ML estimates (not first-principles results).

- CuAu(101) on Mg-ended MgB2(0001) (aluminium diboride structure): ML-r²SCAN+rVV10 (remark: this method failed a lab check) work of separation 2.79 J/m²
- Tl(0001) on NaCl(001) (rock salt structure): ML-r²SCAN+rVV10 (remark: this method failed a lab check) work of separation 0.26 J/m²
- Ti-ended aluminium diboride-type TiB2(0001) with an Ag(111) overlayer: ML-r²SCAN+rVV10 (remark: this method failed a lab check) work of separation 3.38 J/m²
- molybdite-type MoO3(100) with a Ti(0001) overlayer: ML-r²SCAN+rVV10 (remark: this method failed a lab check) work of separation 4.98 J/m²
- FeB-type HfSi(111) with a Tl(0001) overlayer: ML-r²SCAN+rVV10 (remark: this method failed a lab check) work of separation 1.32 J/m²
- molybdenum disilicide-type WSi2(101) with a Sc(0001) overlayer: ML-r²SCAN+rVV10 (remark: this method failed a lab check) work of separation 3.97 J/m²
- orthorhombic perovskite-type YAlO3(001) with a W(110) overlayer: ML-r²SCAN+rVV10 (remark: this method failed a lab check) work of separation 2.00 J/m²
- C40-type TaSi2(0001) with a Sr(111) overlayer: ML-r²SCAN+rVV10 (remark: this method failed a lab check) work of separation 1.85 J/m²
- calcite-type MgCO3(10−14) with a Pt(001) overlayer: ML-r²SCAN+rVV10 (remark: this method failed a lab check) work of separation 0.61 J/m²
- Si-ended A15-type V3Si(111) with a K(110) overlayer: ML-r²SCAN+rVV10 (remark: this method failed a lab check) work of separation 1.06 J/m²
- baryte-type BaSO4(001) with a Bi(0001) overlayer: ML-r²SCAN+rVV10 (remark: this method failed a lab check) work of separation 0.22 J/m²
- rock salt-type ZrC(001) with a Ni(001) overlayer: ML-r²SCAN+rVV10 (remark: this method failed a lab check) work of separation 3.31 J/m²
- calcite-type MgCO3(10−14) with a Ce(111) overlayer: ML-r²SCAN+rVV10 (remark: this method failed a lab check) work of separation 0.85 J/m²
- TiN(001) on Sr-ended SrVO3(001) (cubic perovskite structure): ML-r²SCAN+rVV10 (remark: this method failed a lab check) work of separation 0.86 J/m²
- NiAl(110) on TiSi-ended Ti5Si3(0001) (Mn5Si3 structure): ML-r²SCAN+rVV10 (remark: this method failed a lab check) work of separation 3.01 J/m²
- Ag(111) on Ga-ended Ti2GaC(0001) (211 MAX structure): ML-r²SCAN+rVV10 (remark: this method failed a lab check) work of separation 2.22 J/m²
- Rh(001) on BeAl2O4(101) (olivine structure): ML-r²SCAN+rVV10 (remark: this method failed a lab check) work of separation 1.67 J/m²
- Al-ended γ-LiAlO2-type LiAlO2(101) with an In(101) overlayer: ML-r²SCAN+rVV10 (remark: this method failed a lab check) work of separation 0.91 J/m²
- delafossite-type PtCoO2(11−20) with an Al(111) overlayer: ML-r²SCAN+rVV10 (remark: this method failed a lab check) work of separation 3.10 J/m²
- spinel-type MgAl2O4(001) with a Fe(110) overlayer: ML-r²SCAN+rVV10 (remark: this method failed a lab check) work of separation 1.00 J/m²
- V(110) on CaO(110) (rock salt structure): ML-r²SCAN+rVV10 (remark: this method failed a lab check) work of separation 2.37 J/m²
- La(001) on RuSi(110) (caesium chloride structure): ML-r²SCAN+rVV10 (remark: this method failed a lab check) work of separation 2.94 J/m²
- TiSi2(010) (C54 type) with a Fe(110) overlayer: ML-r²SCAN+rVV10 (remark: this method failed a lab check) work of separation 3.91 J/m²
- NiAl(110) on B-ended HfB2(0001) (aluminium diboride structure): ML-r²SCAN+rVV10 (remark: this method failed a lab check) work of separation 4.06 J/m²
- spinel-type MgGa2O4(001) with an Ir(001) overlayer: ML-r²SCAN+rVV10 (remark: this method failed a lab check) work of separation 1.25 J/m²
- anti-CdI2-type Ta2C(0001) with a Pt(111) overlayer: ML-r²SCAN+rVV10 (remark: this method failed a lab check) work of separation 6.13 J/m²
- rutile-type SnO2(101) with a Na(110) overlayer: ML-r²SCAN+rVV10 (remark: this method failed a lab check) work of separation 1.96 J/m²
- Ca-ended orthorhombic perovskite-type CaSnO3(010) with a Bi(0001) overlayer: ML-r²SCAN+rVV10 (remark: this method failed a lab check) work of separation 0.39 J/m²
- WC-ended ζ-Fe2N-type W2C(110) with an Al(111) overlayer: ML-r²SCAN+rVV10 (remark: this method failed a lab check) work of separation 3.53 J/m²
- lithium niobate-type LiNbO3(11−20) with a W(110) overlayer: ML-r²SCAN+rVV10 (remark: this method failed a lab check) work of separation 2.18 J/m²
- Ti-ended 211 MAX-type Ti2AlN(0001) with an Ir(111) overlayer: ML-r²SCAN+rVV10 (remark: this method failed a lab check) work of separation 6.58 J/m²
- ThH2-type Pt2Si(100) with a Cd(0001) overlayer: ML-r²SCAN+rVV10 (remark: this method failed a lab check) work of separation 1.94 J/m²